Ni2In3 (0001) on Zn2SnO4 (001) [spinel (100)] by ML-r²SCAN+rVV10 with HSE06 band edges (remark: this method failed a lab check) => electron injection barrier 0.18 eV
FePt (101) on InAs (100) by ML-r²SCAN+rVV10 with HSE06 band edges (remark: this method failed a lab check) => electron injection barrier -0.09 eV
NdZn (100) on BaZrO3 (100) by ML-r²SCAN+rVV10 with HSE06 band edges (remark: this method failed a lab check; 4f levels left out) => electron injection barrier 0.45 eV
Pt (111) on K2PdCl4 (001) by ML-r²SCAN+rVV10 with HSE06 band edges (remark: this method failed a lab check) => electron injection barrier 2.11 eV